# Estimates from a network trained on simulations for materials that may not exist

According to ML-r²SCAN, LaPt$_4$Zn$_2$Al (R$\bar{3}$m) has a ΔH$_f$ of -0.89 eV atom⁻¹.

According to ML-r2SCAN+U, Mg$_2$VTe$_3$ (Immm) (for T = 300 K) has an isotopically pure lattice thermal conductivity of 4.8 W/m·K.

According to ML-r2SCAN+rVV10, the monolayer hafnium disulfide/cobalt disilicide (110) interface has an energy per unit area to separate the interface into unrelaxed slabs of 0.53 J m⁻².

At the ML-r2SCAN+rVV10 level, Nb$_3$TeI$_7$ (P3m1) shows a bulk modulus of 26.4 GPa.

At the ML-HSE06 level, K$_3$Rb$_4$CaZn$_4$Pb$_4$ (Amm2) shows a predicted energy gap of 0.10 eV.

According to ML-r²SCAN, Sr$_2$Ir$_4$CuGe$_3$ (P$\bar{4}$m2) has a predicted energy gap of 0.00 eV.

At the ML-r2SCAN+rVV10 with HSE06 band edges level, a Fm$\bar{3}$m strontium selenide (100)/P2$_1$/c lanthanum tantalate (001) stack shows a valence band offset of SrSe with respect to LaTaO$_4$ of 2.25 eV.

According to ML-r2SCAN+U, Co$_2$Cu$_4$Ni$_4$As$_2$O$_{15}$ (P$\bar{1}$) has a valence-band hole effective mass of 7.6 m0.

At the ML-r2SCAN+rVV10 level, F$\bar{4}$3m zinc telluride (110) on an I$\bar{4}$2d silver aluminum sulfide (101) substrate (remark: this method failed a lab check) shows a work of separation W$_{sep}$ of 0.48 J m⁻².

At the ML-r²SCAN level, CuZn2AlS4 (I-42m) shows a valence-band hole effective mass of 1.52 m0.

At the ML-r²SCAN level, DyNb$_3$S$_6$ (P6$_3$22) (temperature: 300) shows an isotropic average of the lattice thermal conductivity tensor at 300 K without isotopic disorder (phonon Boltzmann equation, r2SCAN meta-GGA) of 11.5 W/m·K.

According to ML-r2SCAN+U+rVV10, the (112) surface of YNiH3 (P-1) has an ionization potential (IP) of 4.10 eV.

At the ML-r²SCAN level, Ca$_8$ZrSn$_3$Pb$_4$O$_{24}$ (R3) (for T = 300 K) shows an isotopically pure lattice thermal conductivity of 4.1 W/m·K.

According to ML-HSE06+SOC, In$_{0.0625}$Al$_{0.5}$Ga$_{0.4375}$As$_{0.1875}$Sb$_{0.8125}$/gallium antimonide on InP(110) (remark: this method failed a lab check) has a valence band offset of In$_{0.0625}$Al$_{0.5}$Ga$_{0.4375}$As$_{0.1875}$Sb$_{0.8125}$ with respect to GaSb of -0.35 eV.

According to ML-r²SCAN, V4Co2P (Fd-3m) has a shear modulus of elasticity of 107 GPa.

At the ML-r2SCAN+rVV10 level, Sr$_6$Ca$_3$Bi$_6$Rh$_2$O$_{24}$ (I4/mmm) shows a shear modulus of elasticity of 59 GPa.

At the ML-r2SCAN+U level, NiIn$_2$GeO$_6$ (Pc) shows a bulk modulus of 192 GPa.

At the ML-r²SCAN level, a pair of O_Se and Se_O antisite defects in Y$_2$O$_2$Se (P$\bar{3}$m1) (charge: 0) shows an energy cost of swapping two nearby atoms of 3.83 eV.

At the ML-r²SCAN level, Pd$_2$Cu$_3$Au$_3$ (112) (Immm) shows a surface energy γ of 1.32 J m⁻².

At the ML-r2SCAN with HSE06's shift level, amorphous zirconium aluminum oxynitride (Al/(Zr+Al) = 0.45, N/(N+O) = 0.49) (remark: a learned potential made the glass; this method failed a lab check) shows a predicted Tauc gap of 3.37 eV.

According to ML-r2SCAN with HSE06 band edges, ScRh on CdZnTe2(001) (remark: this method failed a lab check) has an electron barrier height of 0.58 eV.

At the ML-r2SCAN+rVV10 level, the interface between cobalt aluminide (110) and BaO-ended barium titanate (001) (cubic perovskite structure) (remark: this method failed a lab check) shows a work of separation W$_{sep}$ of 0.66 J m⁻².

At the ML-r2SCAN+rVV10 level, Fm-3m PbTe(111) on Pmn21 Cu2CdSiS4(010) (remark: this method failed a lab check) shows a work of separation W$_{sep}$ of 0.30 J m⁻².

At the ML-HSE06+SOC level, In$_{0.25}$Ga$_{0.75}$As$_{0.25}$P$_{0.75}$/GaAs$_{0.375}$P$_{0.625}$ on AlP(001) (remark: this method failed a lab check) shows a valence band offset of In$_{0.25}$Ga$_{0.75}$As$_{0.25}$P$_{0.75}$ with respect to GaAs$_{0.375}$P$_{0.625}$ of 0.03 eV.